- ordered Hf$_{0.75}$Ti$_{0.25}$Al$_{2}$(001) slab (space group I4mm, #107): ML-r²SCAN surface formation energy 1.70 J/m^2
- PbCaBaO$_{4}$ (space group Pmc2$_{1}$, #26): ML-HSE06 with spin-orbit coupling where it matters, over all directions average electron effective mass 0.44 m₀
- Ir$_{3}$SnTa$_{4}$ (space group Pmmm, #47): ML-r²SCAN shear modulus G 101 GPa
- AuAg$_{2}$F$_{6}$ (space group C2/c, #15): ML-r²SCANh total (electronic + ionic) dielectric constant 8.9
- BaPtGa4 (space group Pmma), Pt migration by the interstitial mechanism, path: the easiest: ML-r²SCAN on a learned potential's paths E$_{m}$ 0.85 eV
- monolayer WSi2N4 on Sn(101): ML-r²SCAN+rVV10 with HSE06 band edges (remark: this method failed a lab check) electron Schottky barrier 1.09 eV
- RbZn2InO4 (space group R-3m), (0001) surface: ML-r²SCAN ionization energy 1.33 eV
- a-Zr–Bi–P–O (29.3 at.% Zr, 3.4 at.% Bi, 1 at.% P and 66.3 at.% O): ML-r²SCAN+rVV10 (remark: a learned potential made the glass) mass per unit volume 5.78 g/cm^3
- a-Si–Y–Nb–O–N (23 at.% Si, 6.9 at.% Y, 4.5 at.% Nb, 62.4 at.% O and 3.3 at.% N): ML-HSE06 (remark: a learned potential made the glass) predicted band gap (tail states included) 4.30 eV
- CoZn$_{3}$Mn$_{3}$TiZr$_{4}$ (space group Cmmm, #65): ML-r²SCAN formation energy per atom -0.20 eV/atom
- ordered GaSb$_{0.75}$P$_{0.25}$ (space group I$\bar{4}$2m, #121), Sb$_{\mathrm{P}}$, growth conditions giving the lowest defect formation energy: ML-r²SCAN+rVV10 with HSE06 band edges (remark: further charges may be stable) defect formation energy E^f for a mid-gap Fermi level -0.01 eV
- Fe(110) coating on fluorite-type BaF$_{2}$(110): ML-r²SCAN+rVV10 with HSE06 band edges electron Schottky barrier 2.97 eV